Learned estimates of DFT results for real and hypothetical materials.

We ran ML-r2SCAN+rVV10 on Ca2FeH6 (Fm-3m) and found that its effective mass of a hole (m*h) is 23.4 mₑ.
When Sr2MnTiO6 (Fm-3m) is calculated with ML-r2SCAN+U, the effective mass of a hole (m*h) is 1.80 mₑ.
When RbLi7Ag8F48 (I-4m2) is calculated with ML-r2SCAN+rVV10, the effective mass of a hole (m*h) is 8.1 mₑ.
When hafnium tantalum oxide (HfTa2O7) (C2/c) is calculated with ML-r2SCAN+rVV10, the effective mass of a hole (m*h) is 3.21 mₑ.
We ran ML-r2SCAN+rVV10 on C11H6Na2N6O (Ima2) and found that its effective mass of a hole (m*h) is 9.2 mₑ.
When ordered Cs0.25Rb0.75AgSe (R-3m) is calculated with ML-r2SCAN+rVV10, the effective mass of a hole (m*h) is 1.14 mₑ.
When BaPuCl6 (R-3) is calculated with ML-r2SCAN+rVV10, the effective mass of a hole (m*h) is 7.2 mₑ.
When ordered Sr0.5Ca1.5GeO4 (P4/nbm) is calculated with ML-r²SCAN, the effective mass of a hole (m*h) is 3.12 mₑ.
When Cu3Na3S4O2 (P-1) is calculated with ML-r²SCAN, the effective mass of a hole (m*h) is 1.69 mₑ.
When Ta4Ca3O12F2 (R-3m) is calculated with ML-r²SCAN, the effective mass of a hole (m*h) is 2.54 mₑ.
When calcium silver hafnium selenide (Ca2Ag2HfSe5) (C2/m) is calculated with ML-r2SCAN+rVV10, the effective mass of a hole (m*h) is 0.48 mₑ.
We ran ML-r2SCAN+rVV10 on strontium indium gallium selenide (Sr2InGaSe5) (R-3m) and found that its effective mass of a hole (m*h) is 1.29 mₑ.
We ran ML-r2SCAN+rVV10 on potassium yttrium manganese sulfide (KYMnS3) (Cmcm) and found that its effective mass of a hole (m*h) is 4.1 mₑ.
When MgRb2PoCl6 (R-3m) is calculated with ML-r2SCAN+U+rVV10, the effective mass of a hole (m*h) is 1.94 mₑ.
We ran ML-r²SCAN on Sc4BaO6F2 (Cc) and found that its effective mass of a hole (m*h) is 4.6 mₑ.
When ordered Ba0.25Sr1.75ScAuSe5 (C2/c) is calculated with ML-r2SCAN+rVV10, the effective mass of a hole (m*h) is 1.42 mₑ.